Predictions of a model fitted to DFT for possibly hypothetical materials.

Within ML-r²SCAN, CrMn5Co6 in Immm is found to have an estimated electronic band gap of 0.00 eV.
Within ML-r²SCAN, CaIrGa4 in Cmcm is found to have an estimated electronic band gap of 0.00 eV.